Estimates, from a fitted model

For each compound: ML-estimated band gap [electron-volts]; ML-estimated room-temperature thermal conductivity [W/mK]; ML-estimated rigidity modulus [GPa]; ML-estimated electronic dielectric constant
AlCdSbO is 1.0 2.85 25 9.7
ErNi0.96Ge0.15Sb0.85 is 0.18 2.82 58 15.9
Rb3Mn3Co2Sb3Se11 is 1.2 0.74 12 7.0
Li1.4Na0.6In2GeS6 is 3.4 1.77 16 4.70
S8Sr3V2 is 1.6 1.01 17 6.0
BaNaGaSe2.97S0.03 (Pnma) is 2.7 0.87 17 5.01
KCo0.75Fe0.25Se2 is 0.8 1.49 12 6.1
Li3InAs2 is 1.1 4.48 34 8.9
RbNbS2O7 is 3.8 1.62 18 3.21
Tb3ErLu3H3O12 is 4.9 1.57 63 3.87
Dy3FeO6 is 2.8 4.03 69 4.07
Ca3TeSe2 is 3.7 4.70 32 5.3
Al0.9In0.1N is 5.0 18.9 120 4.34
BaTiN2 is 1.6 5.4 49 7.0
Ce7IO10 is 2.6 2.48 48 4.22
SbRhSe is 0.74 7.4 68 19.1
Sr3Hg3Pt2S10 is 1.9 0.71 21 6.8
AlBPAs is 1.9 43.3 75 8.8
Rb4BeZn3Se6 is 3.2 0.76 14 4.30
ZnGa2GeSe6 is 2.3 1.61 22 6.9
C14H8Cd3N10O6 is 3.6 2.02 9 3.12
Na3Dy2B3O9 is 5.1 2.00 37 2.83
CsGaBr4 is 4.7 0.491 5.2 2.87
SmSbPb2O5 is 2.6 1.16 27 5.2
CsGd9(Hg2Se9)2 is 1.6 0.85 20 7.2
Ba2Cu4Ge3PdSe11 is 1.6 0.65 20 7.7
Sr2TiGe1.8Si0.2O8 is 4.3 1.64 32 3.25
As0.8In0.2 is 0.63 2.02 24 15.4
ZnK2SiS4 is 4.0 1.19 13 3.86
Tl3Sb2Cl9 is 3.0 0.427 8 4.42
BiOBr0.92I0.08 is 2.3 0.89 22 6.5
IBr0.12Cl2.88 is 2.2 0.79 5.2 4.35